Calculated results with some random noise added

| Formula | Space group | System | Functional | Remark | Result |
|---|---|---|---|---|---|
| monoclinic ZrO2 | P21/c | C on O's site next to Sc on Zr's site | approximate HSE06 | - | E_bind (C_O²⁺ + Sc_Zr⁻ ⇌ (C_O-Sc_Zr)⁺, energy cost of separating the pair) 0.47 eV |
| baddeleyite-type HfO2 | - | interstitial hydrogen adjacent to a vacant oxygen site | approximate HSE06 | - | E_bind (Va_O⁰ + H_i⁻ ⇌ (Va_O-H_i)⁻, energy cost of separating the pair) 0.48 eV |
| AlN | - | yttrium replacing aluminum adjacent to carbon replacing nitrogen | approximate HSE06 | - | E_bind (Fermi energy at mid-gap, energy cost of separating the pair) -0.22 eV |
| ZrHfO4 | Pc | yttrium replacing zirconium adjacent to tungsten replacing hafnium, an ordered alloy | approximate HSE06 | - | (-/2-) thermodynamic transition level above the valence band edge 4.84 eV |
| ZnGaInO4 | P2/m | tungsten replacing indium adjacent to nitrogen replacing oxygen, an ordered alloy | approximate HSE06 | - | E_bind (N_O⁻ + W_In²⁺ ⇌ (N_O-W_In)⁺, energy cost of separating the pair) 1.01 eV |
| zinc-blende SiGe | F-43m | C on Si's site next to interstitial H, an ordered alloy | approximate HSE06 | C_Si–H_i(+1) can rearrange into a lower defect; C_Si–H_i can rearrange into a lower defect | (+/0) thermodynamic transition level above the valence band edge 0.09 eV |
| zircon (ZrSiO4) | - | interstitial hydrogen adjacent to a vacant zirconium site | approximate HSE06 | - | (-/3-) thermodynamic transition level above the valence band edge 1.7 eV |
| corundum Al2O3 | R-3c | iron–vacancy pair moving on the aluminum sublattice, q=-3, unpaired electrons: 5 | approximate r2SCAN | 1 of the search's elastic bands or relaxations gave no result, which could hide a lower path | energy barrier for three-dimensional migration 2.2 eV |
| GaAs | - | copper replacing gallium adjacent to beryllium replacing gallium | approximate HSE06 | - | E_bind (Be_Ga⁻ + Cu_Ga²⁻ ⇌ (Be_Ga-Cu_Ga)³⁻, energy cost of separating the pair) -0.57 eV |
| hexagonal La2O3 | - | silicon replacing lanthanum adjacent to germanium replacing lanthanum | approximate HSE06 | - | E_bind (Fermi energy at mid-gap, energy cost of separating the pair) -0.11 eV |
| β-Ga2O3 | - | zinc replacing gallium adjacent to chlorine replacing oxygen | approximate HSE06 | - | E_bind (Cl_O⁺ + Zn_Ga⁰ ⇌ (Cl_O-Zn_Ga)⁺, energy cost of separating the pair) 0.59 eV |
| MgO | - | calcium–vacancy pair moving on the magnesium sublattice, q=-2 | approximate HSE06 | - | energy barrier for three-dimensional migration 2.75 eV |